{"compound": "AgZnPS4", "space_group": "Pna21", "system": "Zn on S's site, in the growth that favours it most", "method": "ML-r²SCAN with HSE06 band edges", "remark": "further charges may be stable", "formation energy with Fermi level in mid gap [eV]": 3.21}
{"compound": "In0.25Al0.0625Ga0.6875Sb–Hg0.125Cd0.875Se heterointerface on Zn0.5Mg0.5S(001)", "method": "ML-HSE06 + SOC", "remark": "this method failed a lab check", "electron barrier from the first layer into the second [eV]": -0.61}